Approximate values from a learned model for known or invented materials (not simulated directly).

compound & space group & theory & distance to the next valence band of its spin [eV] \\
\hline
MgCoCr4Se8 & F-43m & ML-DFT-r2SCAN & 0.002 \\
Gd3BiO4Br4 & Amm2 & ML-r2SCAN+rVV10 & 0.079 \\
Hf8H20Cu4N2O18As4 & P-1 & ML-r2SCAN+rVV10 & 0.159 \\
Li2FeF5 & C2/c & ML-r2SCAN+U & 0.008 \\